Machine-learning estimates, not calculations

crystal	theory	remark	work of separation [J/m2]
MgF2 (101) with a Co (0001) overlayer	surrogate r²SCAN+rVV10	this method failed a lab check: a work of adhesion's change between two substrates	0.56